crystal & symmetry & system & functional & defect formation energy (no ionic relaxation) [eV] \\
\hline
silver metagermanate & P2_12_12_1 & neutral O vacancy, O-rich & ML-DFT-r2SCAN & 3.2 \\
Sc2MnRh5B2 & P4/mbm & neutral B vacancy, B-rich & ML-DFT-r2SCAN & 1.8 \\
Ge14H13Sb5OZn & P-1 & neutral O vacancy, O-rich & ML-r²SCAN+rVV10 & 4.5 \\
Sc2Ge2O7 & C2/m & neutral Sc vacancy, Sc-rich & ML-DFT-r2SCAN & 17 \\
TiZn3Cu2Ni6W2 & I-4m2 & neutral Cu vacancy, Cu-rich & ML-DFT-r2SCAN & 1.3 \\
BaAl2C2 & P-3m1 & neutral Ba vacancy, Ba-rich & ML-DFT-r2SCAN & 3.8 \\
Li2Ni2O3 & I41/amd & neutral Ni vacancy, Ni-rich & ML-DFT-r2SCAN & 2.8 \\
sillenite Bi12ZrO20 & - & neutral Bi vacancy, Bi-rich & ML-DFT-r2SCAN & 8 \\
Dy2ZnSe4 & Fd-3m & neutral Dy vacancy, Dy-rich & ML-r²SCAN+rVV10 & 9 \\
Y3Nb5Zn7Au6 & Cm & neutral Au vacancy, Au-rich & ML-DFT-r2SCAN & 2.3 \\
Ba2BiLaS5 & Cmc2_1 & neutral Bi vacancy, Bi-rich & ML-r²SCAN+rVV10 & 5 \\
Dy7BiO12 & I2_12_12_1 & neutral Dy vacancy, Dy-rich & ML-DFT-r2SCAN & 15 \\